Vacancy-mediated F self-diffusion in Rb2(AsF6)F2 (C2/m) (ion charge: 2, path: the easiest) was studied in ML-r²SCAN on a learned potential's paths, where its migration barrier equals 0.33 eV.

A Ge vacancy (V_Ge) in Cu6Hg4Ge5Se5S10 (P-1) was studied in ML-DFT-HSE06 (remark: further charges may be stable), where its transition level above valence band (+1/0) equals 0.49 eV.

Within ML-r²SCAN+rVV10, C22H30NiS4 (P-1) is found to have a mean electron mass of 7.5 electron masses.

A neutral Ca vacancy (V_Ca) in Ca3Mg2Cd3Ni2 (Pm-3m) (Ca-rich) was studied in ML-DFT-r2SCAN, where its defect formation energy equals 1.55 eV.

Within ML-DFT-HSE06, a (001)-oriented HgMgS2 surface (P-4m2) (from the bulk band edges) is found to have an ionization potential of 6.49 eV.

Within ML-r²SCAN+U+rVV10, BiFeO3 (R3c) (remark: without LO-TO splitting) is found to have a top optical phonon of 669 cm⁻¹.

Within ML-DFT-r2SCAN, CaAuZn3 (I4mm) is found to have a plasma frequency of 6.41 eV.

LaYAl (Pnma) was studied in ML-DFT-r2SCAN, where its shear modulus equals 24.1 GPa.

AgTcSe4 (I41/a) was studied in ML-DFT-r2SCAN, where its static permittivity equals 13.2.

Within ML-DFT-r2SCAN, Zr2Zn21GaMoPd5 (P4mm) is found to have a resistivity at 300 K of 31.4 μΩ cm.

Within ML-DFT-r2SCAN, Ca2IrSc4Ge3 (P-4m2) is found to have an energy of formation of -0.79 eV per atom.

Within ML-DFT-r2SCAN, amorphous La53Al27Sr20 oxide (remark: a learned potential made the glass) is found to have a static dielectric constant of 18.9.